Approximate values: calculated results with some random noise added.

Checked the approximate HSE06 (1+/0) donor level below the conduction band for In on Ga's site next to interstitial O in β-Ga2O3 (C2/m) and got 3.1 eV.
The approximate HSE06 (0/1-) acceptor level below the conduction band for Sc_Hf-Ta_Hf in ordered Hf0.5Zr0.5O2 (Pc, no. 7, ordered alloy) is 1.15 eV.
Question: For Ti on In's site next to a vacancy of In in bixbyite In2O3 (Ia-3) (remark: the host may rearrange around Ti_In–v_In(+2); the host may rearrange around Ti_In–v_In(+1)), what is the (2+/1+) double donor level below the conduction band in approximate HSE06? Answer: 1.75 eV.
If approximate HSE06 is used for Nb on Hf's site in monoclinic HfO2 (P21/c), the resulting (0/1-) acceptor level below the conduction band is 1.3 eV.
Applied to Ca_Ga-Mg_Ga in β-Ga2O3 (C2/m, no. 12), approximate HSE06 gives the (0/1-) acceptor level below the conduction band as 3.31 eV.
In the approximate HSE06 description of Ca on Ga's site next to interstitial Ga in beta-Ga2O3 (C2/m), the (2+/0) transition level below the conduction band is 0.14 eV.
The approximate HSE06 functional places the (2-/3-) triple acceptor level below the conduction band for N_S-Ti_Mo in 2H-MoS2 (remark: N_S–Ti_Mo(-3) may not be converged; at or just beyond a band edge in HSE06) at -0.2 eV.
Approximate HSE06 predicts the (1-/2-) double acceptor level below the conduction band for C on S's site next to Ta on W's site in 2H-WS2 (P63/mmc) to be about 0.3 eV.
In this work, the (2+/1-) transition level below the conduction band for C_O in c-In2O3 (remark: at or just beyond a band edge in HSE06) at the approximate HSE06 level is -0.1 eV.
